ML-r2SCAN+rVV10 predicts that monolayer PdS2 on HfSiS has an energy per unit area to separate the interface into unrelaxed slabs of 0.29 J/m^2. ML-r2SCAN+rVV10 predicts that the 1L-InSe/VTe2 interface has an energy per unit area to separate the interface into unrelaxed slabs of 0.25 J/m^2. ML-r2SCAN+rVV10 predicts that monolayer WS2 on PdBi2 has an energy per unit area to separate the interface into unrelaxed slabs of 0.34 J/m^2. ML-r2SCAN+rVV10 predicts that monolayer WSi2N4 on TaN(110) has an energy per unit area to separate the interface into unrelaxed slabs of 1.11 J/m^2. ML-r2SCAN+rVV10 predicts that the 1L-MoSSe (S side down)/Au(100) interface has an energy per unit area to separate the interface into unrelaxed slabs of 0.76 J/m^2. ML-r2SCAN+rVV10 predicts that the 1L-InSe/TaSe2 interface has an energy per unit area to separate the interface into unrelaxed slabs of 0.24 J/m^2. ML-r2SCAN+rVV10 gives the 1L-SnSe/Pd(110) interface an energy per unit area to separate the interface into unrelaxed slabs of 3.11 J/m^2. ML-r2SCAN+rVV10 gives monolayer SnSe2 on Bi(01-12) an energy per unit area to separate the interface into unrelaxed slabs of 0.41 J/m^2. ML-r2SCAN+rVV10 gives the 1L-MoSi2N4/Sn(100) interface an energy per unit area to separate the interface into unrelaxed slabs of 0.32 J/m^2. ML-r2SCAN+rVV10 gives the 1L-phosphorene/Cu(110) interface an energy per unit area to separate the interface into unrelaxed slabs of 1.67 J/m^2. ML-r2SCAN+rVV10 predicts that the 1L-MoSe2/TaC(100) interface has an energy per unit area to separate the interface into unrelaxed slabs of 0.72 J/m^2. ML-r2SCAN+rVV10 predicts that monolayer α-In2Se3 (octahedral In down) on Au(100) has an energy per unit area to separate the interface into unrelaxed slabs of 0.85 J/m^2. ML-r2SCAN+rVV10 predicts that the 1L-α-In2Se3 (octahedral In down)/TiN(100) interface has an energy per unit area to separate the interface into unrelaxed slabs of 1.04 J/m^2. ML-r2SCAN+rVV10 gives the 1L-PtSe2/Y(0001) interface an energy per unit area to separate the interface into unrelaxed slabs of 3.20 J/m^2.